Calculated results with some random noise added

1. m-HfO2, Nb_Hf–C_O pair: approximate HSE06 hybrid DFT pairing energy (> 0 is attractive) for (C_O–Nb_Hf)^{•••} formed from C_O^{••} + Nb_Hf^{•} 0.96 eV